These notes report only estimates from a machine-learned model of what the named methods would give, not calculations or measurements. Some random noise has been added.

Evaluating the interfacial work of separation for Cu(001) in contact with HfSiO4(101) across an interface containing 1/3 ML of N (remark: not checked against measurements) with ML-predicted r2SCAN gives 0.9 J/m^2.
The work of separation (relaxed separated slabs minus the joined interface, per unit area, with the impurity on its preferred side) for the interface between Pt(111) and ReO3(110) containing 4.4 H atoms per square nanometre (remark: this method has passed no lab check, and failed one on pairs that react), according to ML-predicted r2SCAN+rVV10, is 0.5 J/m^2.
The predicted solute segregation energy (energy with the dopant at its preferred interface site less that with it in the semiconductor) for an interface between LaGe (relaxed from COD 7222537) and Ge(100) containing Se on a host lattice site (remark: an idealized interface), using ML-predicted r2SCAN, is -3.1 eV.
According to ML-predicted HSE06, the pair binding energy (neutral defects, energy released on pairing) for Re_Al-V_Al in rhombohedral AlLaO3 (R-3c) equals 2.2 eV.
The ML-predicted r2SCAN data give the segregation energy for an interstitial Au atom at the interface that SiGe(110) forms with NiSi (remark: an idealized interface) as -2.70 eV.
For the complex binding energy for neutral defects (energy released on pairing) of the calcium–selenium complex (Ca_Si–Se_Ge) in zinc-blende SiGe (F-43m, atomically ordered alloy), ML-predicted HSE06 yields 2.9 eV.
